formula & space group & functional & remark & result \\
\hline
Ca$_{0.5}$Pb$_{0.5}$GeO$_{3}$/SrHf$_{0.25}$Ge$_{0.75}$O$_{3}$ heterojunction, pseudomorphic on KTaO$_{3}$(001) & - & an ML model of a dielectric-dependent hybrid + spin-orbit coupling & this method failed a lab check & valence band step from SrHf$_{0.25}$Ge$_{0.75}$O$_{3}$ to Ca$_{0.5}$Pb$_{0.5}$GeO$_{3}$ 0.86 eV \\
NiTi4Te8 & P3m1 & ML-DFT (r2SCAN) & - & predicted energy gap 0.00 eV \\